Source of all values: a machine-learned model estimating the named method's output, not calculations or measurements. Some random noise has been added.

Here the pair binding strength (energy by which the neutral pair lies below its separate neutral constituents) for SiGe containing the Sc interstitial and Cr occupying one Ge site as nearest neighbours is given by estimated HSE06 as 2.1 eV.
The estimated HSE06 functional places the neutral complex binding energy for an extra Cr atom between lattice sites with substitutional As as its nearest neighbour in Si (Fd-3m) at 0.43 eV.
Using estimated HSE06, we find that the defect-pair binding energy (all species neutral, positive for attraction) for a complex of one N atom in place of a host O atom and one C atom in an interstitial position at nearest-neighbour separation in LaAlO3 (R-3c) is 2.7 eV.
We consider silicon containing an extra Cr atom between lattice sites attached to a vacancy decorated with four P on adjacent substitutional sites (remark: all defects neutral), for which the estimated HSE06 interstitial-to-cluster binding energy is 2.4 eV.
For a system consisting of ZrZn on Ge(110) with Ti at an interstitial site at the interface (remark: an idealized interface), the estimated r2SCAN energy of segregation (dopant at the optimal interface site minus dopant in the semiconductor) is about -2.87 eV.
The segregation energy per dopant atom obtained with estimated r2SCAN for one Na atom in an interstitial position at the Hf3Si2/Ge(111) interface (remark: an idealized interface) is -1.50 eV.
The binding energy (drop in energy from two distant neutral defects to one neutral pair) for an interstitial H atom immediately neighbouring the C interstitial in GaSb (F-43m), according to estimated HSE06, is about 3.0 eV.
For a system consisting of H at an interstitial site as a nearest neighbour of an extra Al atom between lattice sites in wurtzite GaN, the estimated HSE06 association energy (energy released on pairing, with all species neutral) is 1.1 eV.
Question: For Al at an interstitial site at the interface that Si(001) forms with amorphous Y2O3 (remark: an idealized interface; a learned potential made the glass), what is the interfacial segregation energy in estimated r2SCAN? Answer: -4.32 eV.
For reference, the estimated HSE06 association energy (energy released on pairing, with all species neutral) for the nearest-neighbour pair of the Y-on-Ga substitution and one Zr atom in an interstitial position in zinc-blende GaP is 1.2 eV.
The association energy (energy released on pairing, with all species neutral) obtained with estimated HSE06 for Mn occupying one Si site with substitutional Ti as its nearest neighbour in Si is 1.36 eV.
Density functional theory with estimated r2SCAN puts the bulk-to-interface transfer energy (dopant energy at the best interface site minus that in the semiconductor) for an interstitial Al atom at the buried interface of Ni2Si (Co2Si type)-covered SiGe(110) (remark: an idealized interface) at -2.88 eV.
Our estimated r2SCAN+rVV10 estimate of the impurity-modified work of separation for an interface holding O at 12.5 atoms per nm² between Au(111) and O-ended PtCoO2(0001) (delafossite structure) (remark: this method has passed no lab check, and failed one on pairs that react) is 0.34 J/m2.
Within estimated HSE06, the binding energy (energy released when two neutral defects form a neutral pair) for a complex of substitutional Cr on the In site and an empty In lattice site at nearest-neighbour separation in zinc-blende InP comes to 0.4 eV.
The bulk-to-interface segregation energy obtained with estimated r2SCAN for an interstitial O atom at the plane of contact between Er and Si(110) (remark: an idealized interface) is -3.0 eV.
Estimated HSE06 | B occupying one W site and O occupying one Se site on neighbouring sites in monolayer WSe2 | pair binding energy (energy of the isolated neutral defects minus that of the neutral pair) | 0.4 eV
Result for the Li_B substitutional defect with a vacancy left by a missing As atom as its nearest neighbour in BAs, estimated HSE06 level, binding energy (cost of moving the two defects far apart, all species neutral): 2.79 eV.
Estimated r2SCAN predicts the dopant segregation energy (best interface site relative to the semiconductor interior, negative if the interface is preferred) for the amorphous Dy0.9Si0.1O1.55/SiGe(001) heterointerface hosting an extra Ag atom between lattice sites (remark: an idealized interface; a learned potential made the glass) to be about -2.34 eV.
